Machine-learning estimates, not calculations

{"formula": "tetragonal CoPt (101)/tetragonal Th₂N₂Te (101)", "xc": "estimated r2SCAN+rVV10", "remark": "this method failed a lab check: work of separation", "ideal work of separation (W_sep) [J m-2]": 1.23}
{"formula": "cubic AlP (111)B/trigonal CaZn₂P₂ (0001)", "xc": "estimated r2SCAN+rVV10", "ideal work of separation (W_sep) [J m-2]": 0.83}